Al6SnO11 (space group C2/m, no. 12) | ML-r2SCAN | predicted band gap 4.10 eV
Ba5Ga6O14 (space group P21/c, no. 14), Gd_Ba | ML-HSE06 (remark: further charges may be stable; 4f levels left out) | transition level ε(0/-1) measured from the VBM 4.61 eV
La3Au8Ga3 (space group C2/m, no. 12) | ML-r2SCAN | formation energy -0.71 eV per atom
a-SiO2–CdTa interface | ML-r2SCAN (remark: a learned potential made the glass; this method failed a lab check) | effective metal work function 3.78 eV